# Predictions of a model fitted to DFT for possibly hypothetical materials

Ga(010) on C(111) (diamond structure); ML-r2SCAN+rVV10 (remark: this method failed a lab check); interfacial work of separation: 0.8 J m⁻²
film of Cu(111) on Ti-terminated Ti₂AlC(0001) (211 MAX type); ML-r2SCAN+rVV10 (remark: this method failed a lab check); interfacial work of separation: 4.3 J m⁻²
Ca(001) on LaAlO3(11−20) (rhombohedral perovskite structure); ML-r2SCAN+rVV10 (remark: this method failed a lab check); interfacial work of separation: 1.2 J m⁻²
film of Os(0001) on NbC(001) (rock salt type); ML-r2SCAN+rVV10 (remark: this method failed a lab check); interfacial work of separation: 3.7 J m⁻²
CuZn(110) on TaSi2(0001) (C40 structure); ML-r2SCAN+rVV10 (remark: this method failed a lab check); interfacial work of separation: 3.3 J m⁻²
La(111) on YSi(010) (CrB structure); ML-r2SCAN+rVV10 (remark: this method failed a lab check); interfacial work of separation: 1.8 J m⁻²
film of Mo(110) on NiGe(210) (MnP type); ML-r2SCAN+rVV10 (remark: this method failed a lab check); interfacial work of separation: 3.5 J m⁻²
film of Pd(111) on Si₃N₄(0001) (β-silicon nitride structure); ML-r2SCAN+rVV10 (remark: this method failed a lab check); interfacial work of separation: 2.3 J m⁻²
film of Ag(111) on PdSi(111) (MnP type); ML-r2SCAN+rVV10 (remark: this method failed a lab check); interfacial work of separation: 2.2 J m⁻²
film of Sc(0001) on ScN(001) (rock salt type); ML-r2SCAN+rVV10 (remark: this method failed a lab check); interfacial work of separation: 2.0 J m⁻²
CuZn(110) on NaCl(110) (rock salt structure); ML-r2SCAN+rVV10 (remark: this method failed a lab check); interfacial work of separation: 0.4 J m⁻²
film of Pt(001) on MoN(0001) (δ-MoN type); ML-r2SCAN+rVV10 (remark: this method failed a lab check); interfacial work of separation: 3.3 J m⁻²
film of TiAl(101) on KBr(001) (rock salt type); ML-r2SCAN+rVV10 (remark: this method failed a lab check); interfacial work of separation: 0.4 J m⁻²
film of Ag(111) on CeO₂(111) (fluorite type); ML-r2SCAN+rVV10 (remark: this method failed a lab check); interfacial work of separation: 0.9 J m⁻²
film of Ce(001) on Pt₂Si(112) (ThH2 type); ML-r2SCAN+rVV10 (remark: this method failed a lab check); interfacial work of separation: 3.5 J m⁻²
film of TiAl(101) on PbF₂(110) (fluorite type); ML-r2SCAN+rVV10 (remark: this method failed a lab check); interfacial work of separation: 1.5 J m⁻²